| Formula | Symmetry | Case | Functional | Remark | E(+/0) - E_VBM [eV] |
|---|---|---|---|---|---|
| BN | P63/mmc, #194 | substitutional carbon impurity at the nitrogen site (CN) | ML-HSE06 | further charges may be stable | 0.1 |